ML estimates for real and hypothetical materials (not first-principles results):

ML-r²SCAN run on Ca6La3Zn21Cu2Ni4 (R-3m) finished: reflectance at 633 nm = 64.6 %